A fitted model's guesses for known or invented materials (not first-principles results)

monoclinic MnP2S6 in C2/c, No. 15
functional: ML-GW (G₀W₀@r2SCAN)
predicted band gap: 3.14 eV

rhombohedral KIn2V3F12 in R-3m, No. 166
functional: ML-HSE06 hybrid DFT
predicted band gap: 1.24 eV

triclinic C27Sr33N3O5 in P1, No. 1
functional: ML-HSE06 hybrid DFT
predicted band gap: 0.10 eV

Sn2Te in I-42m
functional: ML-HSE06 hybrid DFT
predicted band gap: 0.00 eV

SrPbBr4 in C2/m
functional: ML-HSE06 hybrid DFT
predicted band gap: 3.99 eV

Cs2UV4AuO15 in P-1
functional: ML-HSE06 hybrid DFT
predicted band gap: 2.47 eV

rhombohedral KYPo2 in R-3m, No. 166
functional: ML-HSE06 hybrid DFT
predicted band gap: 1.66 eV

triclinic NbVCl6 in P-1, No. 2
functional: ML-HSE06 hybrid DFT
predicted band gap: 1.46 eV